# Estimates from a network trained on simulations for possibly hypothetical materials

We ran ML-r²SCAN on the monoclinic Ba8CuN2(11-2) surface (C2/m) and found that its E_ads of OOH (r2SCAN) is 1.27 eV.
When As22Lu20Se48Te10 glass is calculated with ML-r²SCAN (remark: a learned potential made the glass), the zero-frequency dielectric constant is 15.8.
When rhombohedral Ca3Al6As4N2O21 (R-3c) is calculated with ML-r²SCAN, the r2SCAN high-frequency relative permittivity is 2.83.
When Co/Mn site exchange in orthorhombic MnCo7 (Fmmm) (charge: 0) is calculated with ML-r²SCAN, the swap energy ΔE_swap for two nearby atoms is -0.11 eV.
When tetragonal SrSiWO6 (I-4) is calculated with ML-r2SCAN+U, the heat of formation is -2.85 eV atom⁻¹.
When Li3Mo4O4(BO4)3 (P1) is calculated with ML-r2SCAN+U, the effective hole mass is 4.9 m0.
We ran ML-r²SCAN on the tetragonal PrPt2Sb2(112) surface (P4/nmm) and found that its E_vac − E_F is 4.14 eV.
We ran ML-r2SCAN with HSE06 band edges on VAu2 on InGaAs2(001) (remark: this method failed a lab check) and found that its electron barrier height is 0.01 eV.
When a Si-on-Mn antisite (SiMn) in Sr2MnSi2O7 melilite is calculated with ML-r2SCAN with HSE06 band edges (remark: further charges may be stable), the acceptor ionization energy (0/-) is 4.49 eV.
When antifluorite Na2Te is calculated with ML-HSE, the electronic contribution to the dielectric constant is 3.90.
We ran ML-r²SCAN on rhombohedral Mg2Nb2Ir3 (R-3m) and found that its ħω_p is 3.59 eV.
We ran ML-r²SCAN on the rhombohedral LiCo3Sn2Ir2(10-11) surface (R3) and found that its E_vac − E_F is 3.95 eV.